These calculated values have been blurred a little, so none is exact

α-Al2O3, Hf occupying one Al site in the first coordination shell of N substituting for O by approximate HSE06 (remark: some electrons of Hf_Al(-2) may be the host's own) -> binding energy (positive if they attract) (Fermi level at the conduction band's bottom) -0.03 eV
3C-SiC, B_C-P_Si complex by approximate HSE06 -> binding energy (positive if they attract) (between neutral defects) 2.59 eV
wurtzite GaN [P63mc], nearest-neighbor pair of a vacancy on the Ga site and C in place of one N atom by approximate HSE06 (remark: C_N–v_Ga can rearrange into a lower defect) -> complex binding energy for total charge -3 -0.32 eV
monoclinic HfO2 [P21/c], In_Hf-Mg_Hf complex by approximate HSE06 -> binding energy at E_F = mid-gap -0.09 eV